Q: What does ML-r2SCAN give for W0.68Ti0.18B0.09N0.05 glass (remark: a learned potential made the glass)?
A: The energy of formation ΔEf is 0.13 eV atom⁻¹.

Q: What does ML-HSE06 give for LiHfSbS4 in Imma?
A: The estimated energy gap is 1.25 eV.

Q: What does ML-r2SCAN give for CaLiP in #194?
A: The high-frequency dielectric constant ε∞ (r2SCAN) is 7.22.

Q: What does an ML model of a dielectric-dependent hybrid with spin–orbit coupling give for K0.5Na0.5TaO3/K0.5Ag0.5NbO3 on KNbO3(001) (remark: this method failed a lab check)?
A: The band offset VBM(K0.5Na0.5TaO3) − VBM(K0.5Ag0.5NbO3) is -0.46 eV.

Task: estimate the ML-RPBE result for the CoFeSi(10-10) surface in #194.
Answer: adsorption energy of atomic sulfur at the GGA-RPBE level -1.55 eV

Task: estimate the ML-r2SCAN+D3 result for As0.07Sb0.02Se0.91 glass (remark: a learned potential made the glass).
Answer: per-atom formation energy 0.07 eV atom⁻¹

Q: What does ML-r2SCAN+rVV10 give for a hexagonal CrSi2 (10-10)/hexagonal Hf5Si3 (0001) junction (remark: this method failed a lab check)?
A: The W_sep is 4.30 J m⁻².

Q: What does ML-r2SCAN+U give for MgNiPuO4 in P2/c?
A: The ΔHf is -2.68 eV atom⁻¹.

Task: estimate the ML-r2SCAN result for a PtGe2/diamond (001) stack.
Answer: interface energy per unit area 4.11 J m⁻²

Q: What does ML-r2SCAN+rVV10 give for ordered ErTe0.5S0.5 in #160?
A: The Drude plasma frequency is 1.13 eV.

Task: estimate the ML-HSE06 with spin–orbit coupling result for an InAs0.0625P0.9375/AlAs0.75Sb0.25 heterostructure, strained to In0.625Al0.375As (001) (remark: this method failed a lab check).
Answer: band offset VBM(InAs0.0625P0.9375) − VBM(AlAs0.75Sb0.25) -0.26 eV

Q: What does ML-DD-RSH-CAM with spin-orbit coupling give for CaLaPb2Te4 in #2?
A: The estimated energy gap is 0.92 eV.

Task: estimate the ML-HSE06 result for LaO4Pa3 in #221.
Answer: estimated energy gap 0.00 eV

Q: What does ML-r2SCAN+rVV10 give for C15H11Br2LiN2O in #2?
A: The electron effective mass is 6.3 m0.

Task: estimate the ML-HSE06 result for Ti11SiO24 in C2.
Answer: ε∞ 5.23

Task: estimate the ML-HSE06 with spin–orbit coupling result for GaAs/GaP on GaAs0.6875P0.3125(110) (remark: this method failed a lab check).
Answer: band offset CBM(GaP) − CBM(GaAs) 0.10 eV